# A fitted model's guesses for materials that may not exist

ML-r2SCAN+U run on NaCuCo₂(PO₄)₃ in No. 15 finished: largest atomic moment = 3.0 μB
ML-r²SCAN run on Sb₄MnNi in No. 129 finished: largest atomic moment = 4 μB
ML-r2SCAN+rVV10 run on Sr₂La₄As₅OsO₉ in No. 156 finished: largest atomic moment = 0.5 μB
ML-r2SCAN+U run on LiCrSiO₄ in No. 74 finished: largest atomic moment = 2.4 μB
ML-r²SCAN run on ZnNi3 in Pm-3m finished: largest atomic moment = 0.6 μB
ML-r2SCAN+U run on NiCr2TiO6 in R3 finished: largest atomic moment = 2.4 μB
ML-r²SCAN run on InFe₂B₆ in No. 71 finished: largest atomic moment = 1.6 μB
ML-r²SCAN run on Na₂La₂Mn₂AlO₁₀ in No. 107 finished: largest atomic moment = 2.4 μB
ML-r²SCAN run on Ce3Sb in P63/mmc finished: largest atomic moment = 1.1 μB
ML-r²SCAN run on Ba₆Mg₂CSnMo₂O₁₈ in No. 164 finished: largest atomic moment = 0.5 μB
ML-r2SCAN+U run on Zn₂Fe₃GaO₈ in No. 166 finished: largest atomic moment = 4 μB
ML-r2SCAN+rVV10 run on Ru₂P₂Pt in No. 31 finished: largest atomic moment = 0.30 μB